Approximate values: calculated results with some random noise added.

For As- or P-site Sb at the In0.5Ga0.5P-on-GaAs(001) interface (1.56×10¹⁴ per cm²), the segregation energy (from the interior of GaAs) at the approximate r2SCAN level of theory is about -0.03 eV.
The binding energy (positive if they attract) (La_Hf(+1) + Zr_Hf(0) → La_Hf–Zr_Hf(+1)) that approximate PBE0 assigns to the Zr_Hf-La_Hf associate in ferroelectric orthorhombic HfO2 (remark: the host may rearrange around La_Hf–Zr_Hf(+1); the host may rearrange around La_Hf(+1)) is about 0.57 eV.
Density functional theory with approximate HSE06 + SOC puts the electron barrier from the first layer into the second for the InAlAs (In fraction 0.25)–In0.5625Ga0.4375As0.8125Sb0.1875 heterointerface on InP(001) at -0.7 eV.
With the approximate r2SCAN functional, the lowest energy found relative to the nearest pair (charge -1, 3.66 Å apart) for C on O's site next to F on O's site in HfO2 (Pca21) works out to -0.01 eV.
Next is Ge on Al's site next to N on O's site in α-Al2O3 (R-3c), where approximate HSE06 puts the metastable transition level above valence band (0/-1) at about 6.44 eV.
In this work, the segregation energy (from the interior of Si0.5Ge0.5) for an interstitial fluorine impurity at the film-substrate interface of Si0.5Ge0.5 on Ge(001) (1.55×10¹⁴ per cm²) (remark: the alloy is an ordered stand-in) at the approximate r2SCAN level is -0.1 eV.
Approximate r²SCAN (Ansatz, on VASP's structure) puts the shift of the electron barrier for As for Si in plane 2 (site 2, with 1 Ti and 4 Si as neighbours) at a contact of amorphous Ti0.50Si0.50 on Si, sample 26 at about -0.14 eV.
Within the approximate r²SCAN+rVV10 with HSE06 band edges approximation, the electron barrier from the lower sheet into the upper for GeS on BiOI takes the value about 2.07 eV.
Density functional theory with approximate r2SCAN puts the upper bound on the migration barrier (in all three dimensions) for diffusion of interstitial Ta in wurtzite GaN (+2 charge state, unpaired electrons: 1) at 1.31 eV.
For a system consisting of Al on Hf's site next to Ti on Hf's site in monoclinic HfO2 (P21/c), the approximate HSE06 binding energy (positive if they attract) (Al_Hf(0) + Ti_Hf(0) → Al_Hf–Ti_Hf(0)) is about 0.20 eV.
Result for F migration by the vacancy mechanism in GeO2 (P42/mnm, rutile, on O's site, paired with a vacancy of O, charge +1), approximate HSE06 level, top of the highest hop in which the guest moves: 3.38 eV.
Within approximate r2SCAN, the lowest energy found relative to the nearest pair (charge 0, 4.45 Å apart) for the Ga_Hf-F_O associate in HfZrO4 (Pc, an ordered alloy) comes to 0.2 eV.
Estimated electron barrier for Si (111) covered by Y5Si3, with La segregation (remark: this method failed its lab check) (approximate r²SCAN with HSE06 band edges): -0.11 eV.
Our approximate HSE06 estimate of the binding energy (positive if they attract) (Ga_Si(-1) + Mg_Si(0) → Ga_Si–Mg_Si(-1)) for the Mg_Si-Ga_Si associate in alpha-quartz SiO2 (P3221) (remark: the host may rearrange around Mg_Si(0)) is about 1.0 eV.
Approximate HSE06 | the H_i-Cl_O associate in monoclinic Ga2O3 | binding energy (positive if they attract) (between neutral defects) | -0.50 eV
For Au on Si's site next to In on Si's site in diamond cubic Si (Fd-3m), the binding energy (positive if they attract) (between neutral defects) at the approximate HSE06 level of theory is about 1.81 eV.
In the approximate r2SCAN description of C on O's site next to Si on Hf's site in HfZrO4 (Pc, an ordered alloy), the transition level above valence band (+4/+2) is about 2.2 eV.
